A fitted model's guesses for materials that may not exist.

crystal, space group, method, CIELAB lightness L*
LaTi2Ga2, I4/mmm, ML-r²SCAN, 76.2